rhombohedral PtCuSr$_{3}$O$_{6}$ (R$\bar{3}$c); ML-HSE06 hybrid DFT; electronic permittivity 4.3
K8Rb16Fe7GeO20 (Amm2); ML-r2SCAN+U and PBEsol+U; electronic permittivity 3.4
Bi3NbS7 (P-1); ML-r2SCAN meta-GGA; electronic permittivity by r2SCAN 12
trigonal V$_{2}$Mg$_{4}$O$_{9}$ (P$\bar{3}$c1); ML-HSE06 hybrid DFT; electronic permittivity 4.2
tetragonal PbLiBS$_{4}$ (I$\bar{4}$); ML-r2SCAN meta-GGA; electronic permittivity by r2SCAN 6.9
Hg3AsO4 (P21/c); ML-r2SCAN meta-GGA; electronic permittivity by r2SCAN 5.2
triclinic Zr$_{4}$SiSn$_{2}$IrO$_{16}$ (P$\bar{1}$); ML-r2SCAN meta-GGA; electronic permittivity 5.3
monoclinic YGeC$_{16}$F$_{23}$ (Pc); ML-r2SCAN0; electronic permittivity 2.2